Surrogate-model predictions

When tetragonal AlInAs2(100) [zincblende (110)]/cubic OsSi(110) is calculated with ML-r2SCAN+rVV10, the work of interfacial separation is 2.21 J/m^2.

When tetragonal Sn(101)/hexagonal MgB2(10-11) is calculated with ML-r2SCAN+rVV10, the work of interfacial separation is 1.45 J/m^2.

When rhombohedral NiS(11-20)/hexagonal MoTe2(0001) is calculated with ML-r2SCAN+rVV10 (remark: this method failed a lab check: work of separation), the work of interfacial separation is 0.42 J/m^2.

When cubic LaPd3(111)/cubic PtSn2(111) is calculated with ML-r2SCAN+rVV10, the work of interfacial separation is 1.94 J/m^2.

When Pm-3m FeCo(110) on C2/c Cu6Sn5(100) is calculated with ML-r2SCAN+rVV10, the work of interfacial separation is 2.85 J/m^2.

We ran ML-r2SCAN+rVV10 on Fm-3m NaCl(110) on P21/m Bi2In4S9(001) and found that its work of interfacial separation is 0.6 J/m^2.

When cubic Pd16S7(110)/L12 TmIn3(110) is calculated with ML-r2SCAN+rVV10, the work of interfacial separation is 3.16 J/m^2.

When orthorhombic PtSi(101)/cubic CoSi2(110) is calculated with ML-r2SCAN+rVV10, the work of interfacial separation is 3.29 J/m^2.

When tetragonal PbTiO3(100)/rhombohedral Bi4Te3(10-11) is calculated with ML-r2SCAN+rVV10, the work of interfacial separation is 0.31 J/m^2.

When orthorhombic Sb2Se3(101)/tetragonal PbTiO3(100) is calculated with ML-r2SCAN+rVV10, the work of interfacial separation is 0.32 J/m^2.

When cubic LaRu2(100)/CsCl-type ErMg(100) is calculated with ML-r2SCAN+rVV10, the work of interfacial separation is 3.44 J/m^2.

We ran ML-r2SCAN+rVV10 on I-4 Zr3Te(101) on P63/mmc Mg(0001) and found that its work of interfacial separation is 1.59 J/m^2.

We ran ML-r2SCAN+rVV10 on La(111) on a Nb2C(01−11) substrate (remark: this method has passed no lab check, and failed one on pairs that react) and found that its work of separation (WoS) is 2.67 J/m^2.

When P-6m2 MoC(10-10) on R-3 CaSnO3(0001) is calculated with ML-r2SCAN+rVV10 (remark: this method failed a lab check: work of separation), the work of interfacial separation is 0.69 J/m^2.

When P4/mbm Hf3Si2(110) on P63/mmc Hf(0001) is calculated with ML-r2SCAN+rVV10, the work of interfacial separation is 4.03 J/m^2.

We ran ML-r2SCAN+rVV10 on hexagonal Dy(0001)/cubic Ba3SnO(110) and found that its work of interfacial separation is 1 J/m^2.